Throughout this document, values are a machine-learned model's estimates of what the named functional would produce, not calculations or measurements. Some random noise has been added.

Entry for zinc-blende ZnSe containing the F_i defect and one La atom in place of a host Zn atom as nearest neighbours (remark: all defects neutral): ML-predicted HSE06 binding energy = 3.1 eV.
According to ML-predicted HSE06, the binding energy (cost of moving the two defects far apart, all species neutral) for Ru at an interstitial site next to a single N atom replacing O in wurtzite ZnO equals 2.9 eV.
Using ML-predicted HSE06, we find that the binding energy for a single Au adatom and an extra Au atom on the monolayer in adjacent positions in the monolayer WS2 lattice (remark: all defects neutral) is 1.9 eV.
Entry for the Mn_Cu substitutional defect and the S-on-O substitution in adjacent positions in the cuprite Cu2O lattice (remark: all defects neutral): ML-predicted HSE06 defect-pair binding energy = about -0.31 eV.
For SnO (P4/nmm) containing a single Sb atom replacing O and W substituting for Sn as nearest neighbours (remark: all defects neutral), the pair binding energy expected from ML-predicted HSE06 is about 0.4 eV.
Using ML-predicted HSE06, we find that the binding energy (separated minus paired, all defects neutral) for the nearest-neighbour configuration of an interstitial Mn atom and one Ru atom in an interstitial position in bulk hexagonal BN is 1.5 eV.
With the ML-predicted HSE06 functional, the neutral-pair binding energy for the B-on-Ge substitution next to one Zr atom in an interstitial position in rutile GeO2 works out to 7.27 eV.
We report the ML-predicted HSE06 binding energy (neutral pair relative to its separate neutral parts, positive if bound) for an interstitial Sc atom immediately neighbouring C occupying one O site in β-Ga2O3 as 2.8 eV.
According to ML-predicted HSE06, the neutral-pair binding energy for the S_N substitutional defect and S at a site normally held by N in adjacent positions in the AlN lattice equals 0.4 eV.
The table lists the ML-predicted HSE06 pair binding energy for a pair of adjacent defects in rutile TiO2 comprising the Pt_Ti substitutional defect and substitutional Y on the Ti site (remark: all defects neutral) as about 0.4 eV.
For Cu2O containing the Zr_i defect and one In atom in place of a host Cu atom as nearest neighbours (remark: all defects neutral), ML-predicted HSE06 gives the defect-pair binding energy as 1.4 eV.
The entry for a pair of adjacent defects in litharge-type SnO comprising Be substituting for Sn and P substituting for O (remark: all defects neutral) records the ML-predicted HSE06 binding energy as 0.6 eV.
Estimated association energy (energy released on pairing, with all species neutral) for In2O3 (Ia-3) with W substituting for In sitting right next to substitutional Ti on the In site (ML-predicted HSE06): -0.7 eV.
Property: neutral binding energy (referenced to the two isolated neutral defects, positive if pairing is favoured); system: Nb at an interstitial site with an interstitial W atom as its nearest neighbour in monoclinic HfO2; ML-predicted HSE06 value: 0.3 eV.
Entry for the V_Te defect next to Ga substituting for Te in monolayer MoTe2 (remark: all defects neutral): ML-predicted HSE06 defect-pair binding energy = 0.55 eV.
ML-predicted HSE06 pairwise binding energy for a single S interstitial and Ti at a site normally held by Mo side by side in bulk 2H-MoS2 (remark: all defects neutral): 0.77 eV.
